# Approximate values from a learned model for materials that may not exist (not first-principles results)

Q: What does ML-r2SCAN+rVV10 shifted to the HSE06 gap give for trigonal VMoOF9 (P3)?
A: The Vd is 30.3.

Q: What does ML-r2SCAN shifted to the HSE06 gap give for Fr2Cr2HSbO10 (P32)?
A: The Vd is 21.1.

Q: What does ML-r2SCAN shifted to the HSE06 gap give for tetragonal KF2 (I4/mmm)?
A: The Vd is 18.6.

Task: estimate the ML-r2SCAN+U shifted to the HSE06 gap result for hexagonal CaMgFeF6 (P63/mmc).
Answer: Vd 87

Task: estimate the ML-r2SCAN+rVV10 shifted to the HSE06 gap result for hexagonal La3MgAlSe7 (P63).
Answer: Vd 10.9

Task: estimate the ML-r2SCAN shifted to the HSE06 gap result for tetragonal La2CrFeO4F7 (P-4m2).
Answer: Vd 22.0

Q: What does ML-r2SCAN shifted to the HSE06 gap give for trigonal Ag2Hf3OF12 (P3)?
A: The Vd is 74.

Q: What does ML-r2SCAN+rVV10 shifted to the HSE06 gap give for monoclinic As10H6F4O4 (P21/c)?
A: The Vd is 12.7.